- BaCaPF [P4/nmm]: ML-r2SCAN+rVV10 hole mass (in the ab plane) 1.79 m_e
- Zn4CaTi5O15 [P4/mmm]: ML-r²SCAN hole mass (in the ab plane) 1.57 m_e
- NaTlSO4 [P31c]: ML-r²SCAN hole mass (in the ab plane) 3.9 m_e
- Th4PuS10 [I4/m]: ML-r²SCAN hole mass (in the ab plane) 1.72 m_e
- BaCu2GeSe4 [P3_121]: ML-r²SCAN hole mass (in the ab plane) 1.01 m_e
- DyHS [P6_3/mmc]: ML-r²SCAN hole mass (in the ab plane) 0.283 m_e
- Ba3SnS5 [I4/mcm]: ML-r2SCAN+rVV10 hole mass (in the ab plane) 1.04 m_e
- MgFeS2 [P-4m2]: ML-r2SCAN+rVV10 hole mass (in the ab plane) 7.3 m_e
- Cs3K5H8 [R-3m]: ML-r2SCAN+rVV10 hole mass (in the ab plane) 1.17 m_e
- KLaZn2Cl8 [R3]: ML-r2SCAN+rVV10 hole mass (in the ab plane) 8.0 m_e
- Na2SrPbCl6 [R3]: ML-r2SCAN+rVV10 hole mass (in the ab plane) 6.1 m_e
- NaSr2TcH6 [P-3m1]: ML-r²SCAN hole mass (in the ab plane) 11.3 m_e
- Na2SrPbO4 [I-42m]: ML-r²SCAN hole mass (in the ab plane) 4.1 m_e
- YGaO3 [P4/mbm]: ML-r²SCAN hole mass (in the ab plane) 1.76 m_e
- NiAu2O4 [I4_1/a]: ML-r²SCAN hole mass (in the ab plane) 3.4 m_e
- RaBr2F8 [P4_12_12]: ML-r²SCAN hole mass (in the ab plane) 17.8 m_e